Output of a DFT surrogate for possibly hypothetical materials (not simulated directly)

| Crystal | Symmetry | Case | Functional | Result |
|---|---|---|---|---|
| carbon dioxide | P6₂22 | neutral carbon vacancy, C-rich limit | ML-r2SCAN | defect formation energy 6.97 eV |
| Ga₅As₄P | P2₁ | temperature: 300 | ML-r2SCAN+rVV10 | mean lattice thermal conductivity with one isotope of each element at 300 K by the Boltzmann equation in r2SCAN 35 W/(m K) |